Properties predicted by machine learning for known or invented materials

## P63/mmc MoSe2(0001) on Fm-3m LaSb(100)
ML-r2SCAN+rVV10 results
remark: this method failed a lab check
interface separation energy: 0.4 J/m^2

## P63/mmc BN(0001) on P21/c La2SiO5(010), fit 2
ML-r2SCAN+rVV10 results
remark: this method failed a lab check
interface separation energy: 0.4 J/m^2

## Ag2MoO4(110) [Fd-3m]/ZrSiO4(100) [I41/amd]
ML-r2SCAN+rVV10 results
remark: this method failed a lab check
interface separation energy: 1.1 J/m^2

## P3121 AlPO4(0001) on P-62m Pd2Si(11-21)
ML-r2SCAN+rVV10 results
remark: this method failed a lab check
interface separation energy: 1.5 J/m^2

## Ca4Bi2O(001) [I4/mmm]/Sr2GeSe4(100) [Ama2]
ML-r2SCAN+rVV10 results
remark: this method failed a lab check
interface separation energy: 0.6 J/m^2

## PdSi(011) [Pnma]/CrB(111) [Cmcm], lattice match 4
ML-r2SCAN+rVV10 results
remark: this method failed a lab check
interface separation energy: 2.9 J/m^2

## Al(100) [Fm-3m]/CuAlS2(110) [I-42d]
ML-r2SCAN+rVV10 results
remark: this method failed a lab check
interface separation energy: 0.8 J/m^2

## R-3m KBiS2(10-14) on P-4m2 Si3Ge(112) [diamond structure (110)], fit 3
ML-r2SCAN+rVV10 results
remark: this method failed a lab check
interface separation energy: 1.0 J/m^2

## Ti3AlC(100) [Pm-3m]/Si(100) [Fd-3m], lattice match 3
ML-r2SCAN+rVV10 results
remark: this method failed a lab check
interface separation energy: 3.0 J/m^2

## Fd-3m Bi2Ru2O7(100) on Pm-3m Sr3BiN(110)
ML-r2SCAN+rVV10 results
remark: this method failed a lab check
interface separation energy: 2.0 J/m^2

## TiGa3(001) [I4/mmm]/BeSiN2(100) [Pna21]
ML-r2SCAN+rVV10 results
remark: this method failed a lab check
interface separation energy: 2.5 J/m^2

## NbO(100) [Pm-3m]/InAs(111)A [F-43m]
ML-r2SCAN+rVV10 results
remark: this method failed a lab check
interface separation energy: 2.4 J/m^2

## CuRhO2(10-14) [R-3m]/PdCoO2(01-12) [R-3m], lattice match 2
ML-r2SCAN+rVV10 results
remark: this method failed a lab check
interface separation energy: 2.1 J/m^2

## P4/nmm BiOBr(001) on I4/mmm Ba4As2O(001)
ML-r2SCAN+rVV10 results
remark: this method failed a lab check
interface separation energy: 0.4 J/m^2

## Bi(0001) [R-3m]/NaH(100) [Fm-3m]
ML-r2SCAN+rVV10 results
remark: this method failed a lab check
interface separation energy: 0.2 J/m^2

## MgPSe3(0001) [R-3]/NaCl(100) [Fm-3m]
ML-r2SCAN+rVV10 results
remark: this method failed a lab check
interface separation energy: 0.2 J/m^2

## Zr3Al3C5(0001) [P63/mmc]/PbTiO3(100) [P4mm]
ML-r2SCAN+rVV10 results
remark: this method failed a lab check
interface separation energy: 2.5 J/m^2

## RbO(011) [Immm]/CaTe(100) [Fm-3m]
ML-r2SCAN+rVV10 results
remark: this method failed a lab check
interface separation energy: 0.2 J/m^2

## WSi2(110) [I4/mmm]/Li2CN2(100) [I4/mmm]
ML-r2SCAN+rVV10 results
remark: this method failed a lab check
interface separation energy: 0.7 J/m^2

## Pm-3m YZn(100) on Pm-3m Ca3BiN(110)
ML-r2SCAN+rVV10 results
remark: this method failed a lab check
interface separation energy: 1.3 J/m^2

## KTbS2(10-14) [R-3m]/AlN(10-10) [P63mc], lattice match 2
ML-r2SCAN+rVV10 results
remark: this method failed a lab check
interface separation energy: 1.0 J/m^2

## Cmcm Sr2Ta2O7(010) on I-42d AgGaTe2(101)
ML-r2SCAN+rVV10 results
remark: this method failed a lab check
interface separation energy: 0.3 J/m^2

## Pnnm FeP2(010) on R-3m Ba3V2O8(01-12)
ML-r2SCAN+rVV10 results
remark: this method failed a lab check
interface separation energy: 0.7 J/m^2

## HfO2(111) [Fm-3m]/Cu2CdSnTe4(001) [I-42m]
ML-r2SCAN+rVV10 results
remark: this method failed a lab check
interface separation energy: 0.4 J/m^2